Machine-learning estimates, not calculations

Formula	Symmetry	System	Functional	Remark	Result
hexagonal La2O3	P-3m1	Al on La's site next to B on La's site	ML-estimated HSE	shallow levels aren't counted	charge-state transition level (3+/2+) referenced to the VBM 0.43 eV
β-Ga₂O₃	-	carbon on the oxygen site next to a vanadium interstitial	ML-HSE	shallow levels aren't counted	charge-state transition level (2+/1+) referenced to the VBM 2.12 eV